Machine-learning estimates, not calculations

crystal	functional	remark	result
SnO₂ (100) (P4₂/mnm) covered by La₂BiO₂ (101) (I4/mmm)	estimated r2SCAN+rVV10	this method failed a lab check: work of separation	work of separation per unit area 1.51 J m⁻²
Pd₇Se₂ (001) (P2₁/c) covered by ScGe (010) (Cmcm)	estimated r2SCAN+rVV10	-	work of separation per unit area 3.11 J m⁻²
Pnma PtGe(011) on R-3m RbDyO2(0001)	estimated r2SCAN+rVV10	this method failed a lab check: work of separation	work of separation per unit area 0.56 J m⁻²
LaCuOSe (100) (P4/nmm) covered by YMg (100) (Pm-3m)	estimated r2SCAN+rVV10	this method failed a lab check: work of separation	work of separation per unit area 2.12 J m⁻²
BaMgF₄ (010) (Cmc2₁) covered by BiInO₃ (010) (Pna2₁)	estimated r2SCAN+rVV10	-	work of separation per unit area 0.73 J m⁻²
Mg (10-11) (P6₃/mmc) covered by Ti₆O (0001) (P-31c)	estimated r2SCAN+rVV10	-	work of separation per unit area 2.54 J m⁻²
C (111) (Fd-3m) covered by TiGe₂ (111) (Fddd)	estimated r2SCAN+rVV10	this method failed a lab check: work of separation	work of separation per unit area 4.26 J m⁻²
TiCoSb (110) (F-43m) covered by ScAl₃ (100) (Pm-3m)	estimated r2SCAN+rVV10	this method failed a lab check: work of separation	work of separation per unit area 2.59 J m⁻²
ZnSnAs₂ (110) (I-42d) covered by LiPd (0001) (P-6m2)	estimated r2SCAN+rVV10	this method failed a lab check: work of separation	work of separation per unit area 1.91 J m⁻²
Au (111) (Fm-3m) covered by CoSn (20-21) (P6/mmm)	estimated r2SCAN+rVV10	-	work of separation per unit area 2.22 J m⁻²
Ba (110)/B-terminated aluminium diboride-structured YB₂ (0001)	estimated r2SCAN+rVV10	this method has passed no lab check, and failed one on pairs that react	interface separation energy 3.22 J m⁻²
K₃P (10-10) (P6₃/mmc) covered by Cr₂AlC (0001) (P6₃/mmc)	estimated r2SCAN+rVV10	this method failed a lab check: work of separation	work of separation per unit area 0.79 J m⁻²